Machine-learning estimates, not calculations

HfZrO4 (Pc), Al at a site normally held by Hf adjacent to the Hf monovacancy, an ordered alloy by ML-estimated HSE06 (remark: shallow levels aren't counted) => transition level above valence band (0/-1) 1.22 eV
4H-SiC, zinc atom occupying a carbon site paired with an extra, interstitial lithium atom by surrogate HSE06 (remark: shallow levels aren't counted) => thermodynamic charge transition level (+2/+1) from the valence band 0.17 eV
monoclinic HfO2, 1NN complex of Ta on the Hf sublattice with one Be atom in place of a host Hf atom by surrogate HSE06 => reaction energy gain for Be_Hf(-2) + Ta_Hf(+1) → Be_Hf–Ta_Hf(-1) 0.74 eV
w-AlN, hafnium in place of one aluminum atom paired with a manganese atom occupying an aluminum site by ML-HSE06 => charge-conserving binding energy for Hf_Al(+1) + Mn_Al(-1) → Hf_Al–Mn_Al(0) 0.75 eV